A fitted model's guesses for known or invented materials (not calculations).

Ti7MnZr16O48 (C2/m) by ML-r2SCAN+U -> shear modulus 90 GPa